amorphous Si34Al32Ge23B11 oxide / ML-DFT (r2SCAN) (remark: a learned potential made the glass) / static relative permittivity 5.3
ThTiN2 in Pnma, (100) surface / ML-DFT (PBEsol) / electron work function 3.1 eV
CaSbF5 in Cc / ML-DFT (r2SCAN) (remark: without LO-TO splitting) / ω_max(Γ) 555 1/cm
monolayer SnS on Cu(100) / ML-r2SCAN+rVV10 with HSE06 band edges (remark: this method failed a lab check) / n-type SBH 0.8 eV
P-4m2 Si3Ge(110) [diamond structure (100)] grown on Fm-3m LaAs(100) / ML-r2SCAN+rVV10 with HSE06 band edges / barrier height for holes going from Si3Ge to LaAs 0.0 eV
TaZr in Cmcm / ML-PBEsol + SOC / room-temperature resistivity 44 μΩ cm
ZrAl6 in P4/nbm / ML-DFT (r2SCAN) / Drude plasma energy ħΩ_p 4.3 eV
P63/mmc Zr(0001) on I-42d AgAlSe2(101) / ML-r2SCAN+rVV10 with HSE06 band edges (remark: this method failed a lab check) / n-type SBH 0.5 eV
SiGe(110) covered by Pd3Pb / ML-r2SCAN with HSE06 band edges (remark: this method failed a lab check) / n-type SBH 0.7 eV
Ba3Pb2SiO9 in P-3m1 / ML-hybrid DFT (HSE06) / formation energy -2.0 eV per atom
(001)-oriented CsLiInBr3 surface in P21/m / ML-DFT (r2SCAN) / IP 5.3 eV
Rh(111) on a cubic perovskite-type SrVO3(110) substrate / ML-r2SCAN+rVV10 (remark: this method failed a lab check) / work of separation 1.4 J/m²
Cd5In20As8P12S5 in P21, sulfur antisite on the phosphorus site / ML-hybrid DFT (HSE06) (remark: further charges may be stable) / donor level (+/0) above E_v 1.0 eV
Cs3KCdCl6 in R-3c / ML-r2SCAN+rVV10 / formation energy -2.1 eV per atom
a-Ge-Te-Se-Sb (23 at.% Te, 23 at.% Se and 9 at.% Sb, balance Ge) / ML-r2SCAN+rVV10 (remark: a learned potential made the glass) / gravimetric density 5.3 g cm⁻³
Na(110) on a rock salt-type ScN(001) substrate / ML-r2SCAN+rVV10 (remark: this method failed a lab check) / work of separation 0.5 J/m²
β-AlGa0.75In0.25O3/β-In0.5Al0.5GaO3 on β-AlGaO3(−201) / an ML model of a dielectric-dependent hybrid + SOC (remark: this method failed a lab check) / barrier height for electrons going from β-AlIn0.25Ga0.75O3 to β-Al0.5In0.5GaO3 -0.6 eV
LaInSi in I4/mmm / ML-DFT (r2SCAN) / bulk modulus 65 GPa
amorphous Hf0.6Nd0.4O1.54N0.17 on top of GaAs / ML-r2SCAN with hybrid band edges (remark: a learned potential made the glass; this method failed a lab check; 4f levels left out) / electron barrier height 1.9 eV
Rb5PdAs2 in P63/mmc / ML-r2SCAN+rVV10 / predicted band gap 0.0 eV
RbVN2 in Pbca / ML-hybrid DFT (HSE06) / high-frequency dielectric constant ε_∞ 6.4
Sr3AlP3 in Cmce, substitutional carbon impurity at the phosphorus site / ML-hybrid DFT (HSE06) (remark: further charges may be stable) / acceptor level (0/-) above E_v 0.7 eV
Tl2La2ZrSe6 in C2/m / ML-r2SCAN+rVV10 / conduction-band effective mass 1.2 mₑ
MgSiP2 in I-42d, Li on Mg's site, in the growth that favours it most / ML-r2SCAN with HSE06 band edges (remark: further charges may be stable) / E_form (E_F at midgap) 0.7 eV
Fr8ZnCuSi4O14 in Pmc21 / ML-hybrid DFT (HSE06) / predicted band gap 3.6 eV
Zr5AlPb3 in P63/mcm / ML-DFT (r2SCAN) / Drude plasma energy ħΩ_p 2.6 eV
Ti2Ce in I4/mcm / ML-DFT (r2SCAN) / direction-averaged coefficient of linear thermal expansion (CLTE) at 300 K 10 10⁻⁶/K
Co-B-W metallic glass (19 at.% B and 16 at.% W, balance Co) / ML-DFT (r2SCAN) (remark: a learned potential made the glass) / gravimetric density 11.0 g cm⁻³
amorphous SiO2/HfO2 stack with an oxide layer whose cations are 50% phosphorus and 50% ytterbium / ML-DFT (r2SCAN) (remark: a learned potential made the glass; this method failed a lab check; the HfO2 is largely crystalline) / ΔVt -0.23 V
(001)-oriented Hg4NaBiAs4 surface in P2/m / ML-DFT (r2SCAN) / γ_surf 0.2 J/m²
Ti(0001) on CaZrO3(001) (orthorhombic perovskite structure) / ML-r2SCAN+rVV10 with HSE06 band edges / n-type SBH 0.8 eV
(112)-oriented MoO3 surface in P4/nmm / ML-r2SCAN+rVV10 / γ_surf 0.4 J/m²